Calculated results with some random noise added

* wurtzite GaN (space group P6_3mc), F incorporated on the N sublattice paired with As incorporated on the N sublattice (F_N–As_N): approximate HSE06 hybrid DFT complex binding energy (positive if bound) for Fermi level at the valence band maximum -0.02 eV
* diamond cubic Si, P on a lattice site paired with P on a lattice site (P_Si–P_Si): approximate HSE06 hybrid DFT complex binding energy (positive if bound) for neutral pair from neutral constituents 0.38 eV
* tungstenite (WS2) (space group P6_3/mmc), W vacancy paired with O incorporated on the S sublattice (V_W–O_S): approximate HSE06 hybrid DFT (remark: O_S–v_W(-3) may not be converged; v_W(-3) may not be converged) complex binding energy (positive if bound) for (O_S–V_W)′′′ formed from O_S^{×} + V_W′′′ 0.84 eV
* 2H-WSe2 (space group P63/mmc), Ta on W's site next to a vacancy of W: approximate HSE06 hybrid DFT complex binding energy (positive if bound) for neutral pair from neutral constituents 0.53 eV
* rutile SnO2 (space group P42/mnm), Ga on Sn's site next to Ta on Sn's site: approximate HSE06 hybrid DFT complex binding energy (positive if bound) for (Ga_Sn–Ta_Sn)^{•} formed from Ga_Sn^{×} + Ta_Sn^{•} 0.13 eV
* o-HfO2 (space group Pca2_1), Hf vacancy paired with Ti incorporated on the Hf sublattice (V_Hf–Ti_Hf): approximate HSE06 hybrid DFT (remark: Ti_Hf–v_Hf(-4) may not be converged; Ti_Hf–v_Hf can rearrange into a lower defect; v_Hf(-4) may not be converged; v_Hf can rearrange into a lower defect) complex binding energy (positive if bound) for Fermi level in the middle of the gap 0.68 eV
* HfZrO4 (space group Pc), Al on Hf's site next to Al on Zr's site, an ordered alloy: approximate HSE06 hybrid DFT (remark: the host may rearrange around Al_Hf–Al_Zr(0)) complex binding energy (positive if bound) for neutral pair from neutral constituents 1.29 eV
* diamond-cubic Ge (space group Fd-3m), Sb on Ge's site next to interstitial O: approximate HSE06 hybrid DFT complex binding energy (positive if bound) for Fermi level at the conduction band minimum 0.33 eV